Estimated by a model fitted to DFT

1. TiN(001) on Al2O3(11−20) (corundum structure): ML-predicted r2SCAN+rVV10 (remark: this method failed a lab check: a work of adhesion's change between two substrates) work of separation 0.91 J/m²
2. HgCdO$_2$(11$\bar{1}$) deposited on RuGe(100): ML-predicted r2SCAN+rVV10 work of separation 1.52 J/m²
3. Fd-3m LuIr2(111) on P-3m1 SiTe2(0001): ML-predicted r2SCAN+rVV10 work of separation 2.32 J/m²
4. LiGa(111) deposited on FeRh(110): ML-predicted r2SCAN+rVV10 work of separation 1.91 J/m²
5. Ti$_3$SiC$_2$(0001) deposited on HfRu(111): ML-predicted r2SCAN+rVV10 work of separation 4.76 J/m²
6. Pt$_2$Te$_3$(0001) deposited on ScTe(10$\bar{1}$3): ML-predicted r2SCAN+rVV10 work of separation 1.22 J/m²
7. Fe$_3$Al(100) deposited on NdSe(100): ML-predicted r2SCAN+rVV10 work of separation 2.08 J/m²
8. β-Co(111) deposited on InP(111)B: ML-predicted r2SCAN+rVV10 (remark: this method failed a lab check: work of separation) work of separation 2.69 J/m²
9. MoP(10$\bar{1}$0) deposited on TiAl(001): ML-predicted r2SCAN+rVV10 work of separation 4.98 J/m²
10. TiAl$_3$(101) deposited on BaGeO$_3$(001): ML-predicted r2SCAN+rVV10 (remark: this method failed a lab check: work of separation) work of separation 1.37 J/m²
11. Ca$_4$P$_2$O(001) deposited on CdTe(110): ML-predicted r2SCAN+rVV10 work of separation 0.72 J/m²
12. PtO$_2$(110) deposited on MgSe$_2$(110): ML-predicted r2SCAN+rVV10 work of separation 2.41 J/m²
13. Im-3m Fe(110) on P-421m BaTe3(100): ML-predicted r2SCAN+rVV10 (remark: this method failed a lab check: work of separation) work of separation 2 J/m²
14. HoHg(100) deposited on BaAg$_5$(11$\bar{2}$1): ML-predicted r2SCAN+rVV10 work of separation 2.2 J/m²
15. tetragonal MoO$_2$(100) deposited on YB$_4$(110): ML-predicted r2SCAN+rVV10 work of separation 2.5 J/m²
16. Ni$_3$S$_2$(21$\bar{3}$1) deposited on YbHg(111): ML-predicted r2SCAN+rVV10 work of separation 2.17 J/m²
17. Pd(001) on Ta2B(101) (CuAl2 structure): ML-predicted r2SCAN+rVV10 (remark: this method has passed no lab check, and failed one on pairs that react) work of separation 4.95 J/m²
18. NbPd$_3$(101) deposited on LiTl(110): ML-predicted r2SCAN+rVV10 work of separation 2.58 J/m²
19. Cu₂ZnGeS₄(001)/Ba₃GeO(010) interface: ML-predicted r2SCAN+rVV10 work of separation 1.07 J/m²
20. hexagonal NbN(10$\bar{1}$0) deposited on WB(112): ML-predicted r2SCAN+rVV10 work of separation 2.57 J/m²
21. SrBiO$_3$(10$\bar{1}$) deposited on BiInO$_3$(010): ML-predicted r2SCAN+rVV10 work of separation 1.95 J/m²
22. ZrRh$_3$(110) deposited on SiTe$_2$(10$\bar{1}$0): ML-predicted r2SCAN+rVV10 work of separation 3.34 J/m²
23. Pm-3m Ti3InN(111) on Fm-3m Ba2MgWO6(111): ML-predicted r2SCAN+rVV10 (remark: this method failed a lab check: work of separation) work of separation 1.75 J/m²
24. Sb$_2$Te(0001) deposited on Zr$_5$Te$_4$(100): ML-predicted r2SCAN+rVV10 work of separation 0.41 J/m²